Machine-learning estimates, not calculations

- film of hexagonal YCu5(10-10) on orthorhombic SrH2(100): ML-predicted r2SCAN+rVV10 (remark: this method failed a lab check: work of separation) separation work 1.3 J m-2
- film of fcc Au(110) on orthorhombic Ag2SO4(011): ML-predicted r2SCAN+rVV10 (remark: this method failed a lab check: work of separation) separation work 1.24 J m-2
- Pm-3m TiRu(111) on P6/mmm TaB2(10-11): ML-predicted r2SCAN+rVV10 separation work 3.84 J m-2
- Pt(001) on a diamond-type C(110) substrate: ML-predicted r2SCAN+rVV10 (remark: this method failed its lab check) ideal work of separation (W_sep) 4.36 J m-2
- Fm-3m Al(100) on Fm-3m K2Pt(110): ML-predicted r2SCAN+rVV10 (remark: this method failed a lab check: work of separation) separation work 1.76 J m-2
- film of C49 ZrSi2(001) on cubic FeRh(110): ML-predicted r2SCAN+rVV10 separation work 3.33 J m-2
- Fd-3m YIr2(110) on Fm-3m ScS(100): ML-predicted r2SCAN+rVV10 separation work 2.89 J m-2
- film of monoclinic Nb6C5(11-1) on tetragonal HfO2(101): ML-predicted r2SCAN+rVV10 (remark: this method failed a lab check: work of separation) separation work 2.02 J m-2
- film of ε-Cu15Si4(110) on cubic V3Sb(110): ML-predicted r2SCAN+rVV10 separation work 4.62 J m-2
- film of tetragonal TiAlN2(110) [rock salt (100)] on cubic NbRuSb(110): ML-predicted r2SCAN+rVV10 (remark: this method failed a lab check: work of separation) separation work 1.85 J m-2
- film of tetragonal Mo5Si3(101) on orthorhombic RuB2(001): ML-predicted r2SCAN+rVV10 separation work 4.37 J m-2
- film of hexagonal WN(10-12) on monoclinic MoO2(100): ML-predicted r2SCAN+rVV10 separation work 2.47 J m-2